Estimates, from a fitted model

For each compound: ML-estimated highest zone-centre phonon frequency [cm⁻¹]; ML-estimated melting temperature T_m [kelvin]; ML-estimated thermal expansion coefficient [10⁻⁶/K]
Br6Cs2InLi is 244 799 37.9
InSb2 is 153 670 14.0
CoGa2Te4 is 241 1058 10.4
LiNdO8W2 is 938 1531 10.2
Si0.02Ge0.98 is 358 998 6.5
Mn0.7Fe0.3CO3 is 1467 1213 11.8
H3O3Yb is 2982 1020 13.3
Na2NiIn2 is 256 762 27.6
C2K2S4 [P21/c] is 1252 628 33.1
BrF6Li is 633 419 38.3
ClEuS is 301 1362 16.2
Ca2MoSe4 is 318 1434 13.4
BiNi2O6Sb [R3] is 685 1682 9.7
GdFe5O9 is 701 1757 9.5
S3SiZn is 591 1073 11.3
BrF6Na is 598 438 37.8
CsTaO3 is 640 1673 13.1
MgO3Sn is 666 2241 8.0
Mn0.4Fe0.6CO3 is 1444 1179 11.5
Mg2O12Rb2Se3 [P213] is 977 1021 20.0
Ni(H2VO4)2·2H2O is 2984 709 17.2
EuGdS5V is 416 1548 12.2
Zn0.9525Mn0.0295Cr2.006Al0.004O4 is 685 2361 5.9
Ga3GdLa4O12 is 701 2043 9.1
Al2O7Os2 [Fd-3m] is 788 1840 4.3
NiSnV is 260 1343 11.5
LaCrTe2O is 455 1517 13.0
W0.96Hf0.04S2 is 446 1651 6.9
B3InO10Sr4 [Cm] is 1385 1706 10.7
KLiMoO4 is 925 1036 29.7
Sr2CaWS6 is 456 1480 13.6
Cr6O18Pr2Sr4Ti is 727 2129 9.6